Estimated by a model fitted to DFT

| Formula | Functional | Remark | Result |
|---|---|---|---|
| Pm-3m Ni3Si (100)/P-3m1 Ni2In3 (01-11) junction | ML-r2SCAN+rVV10 | - | ideal work of separation (W_sep) 3.14 J m⁻² |
| interface between Cu (111) and rock salt-type LiF (001) | ML-r2SCAN+rVV10 | this method failed a lab check: a work of adhesion's change between two substrates | separation work 0.36 J m⁻² |